Surrogate-model predictions

ML-r2SCAN+rVV10 gives PrCd(100)/Lu2WO6(100) (remark: this method failed a lab check: work of separation) a work of separation of 2.14 J m⁻².
ML-r2SCAN+rVV10 gives YbIn(100)/ThTe(110) a work of separation of 1.67 J m⁻².
ML-r2SCAN+rVV10 predicts that Ti5Se4(100)/Ni3Se2(11-20) has a work of separation of 1.69 J m⁻².
ML-r2SCAN+rVV10 gives TbMg(111)/BeS(110) (remark: this method failed a lab check: work of separation) a work of separation of 1.26 J m⁻².
ML-r2SCAN+rVV10 gives LaTaO4(100)/hexagonal Si3N4(10-10) a work of separation of 2.47 J m⁻².
ML-r2SCAN+rVV10 predicts that Bi4Si3O12(100)/Rb2TeCl6(100) has a work of separation of 0.36 J m⁻².
ML-r2SCAN+rVV10 predicts that Sr(111)/MgF2(100) (remark: this method failed a lab check: a work of adhesion's change between two substrates) has a work of separation of 0.43 J m⁻².
ML-r2SCAN+rVV10 gives C2/m Sr2Ru3O10(10-1) on Pnma Cr3C2(100) a work of separation of 5.24 J m⁻².
ML-r2SCAN+rVV10 gives Ti5Si3(10-10)/Bi4Si3O12(110) (remark: this method failed a lab check: work of separation) a work of separation of 3.04 J m⁻².
ML-r2SCAN+rVV10 predicts that Gd3BiO3(100)/SrBi2Ta2O9(100) has a work of separation of 1.8 J m⁻².
ML-r2SCAN+rVV10 gives Ti(10-10)/Ba2ZrO4(001) (remark: this method failed a lab check: work of separation) a work of separation of 1.85 J m⁻².
ML-r2SCAN+rVV10 gives cubic C(110)/LaOBr(001) a work of separation of 0.25 J m⁻².
ML-r2SCAN+rVV10 predicts that P63/mmc Cd(10-11) on I4/m Ti5Te4(110) has a work of separation of 0.82 J m⁻².
ML-r2SCAN+rVV10 gives Pm-3m TiTc(111) on P63/mmc Li3P(10-10) (remark: this method failed a lab check: work of separation) a work of separation of 2.38 J m⁻².
ML-r2SCAN+rVV10 gives P63/mcm Zr5Si3(0001) on P-3m1 Ge2As2Te5(0001) (remark: this method failed a lab check: work of separation) a work of separation of 2.58 J m⁻².
ML-r2SCAN+rVV10 gives Ta(110)/SrF2(110) (remark: this method failed a lab check: a work of adhesion's change between two substrates) a work of separation of 0.75 J m⁻².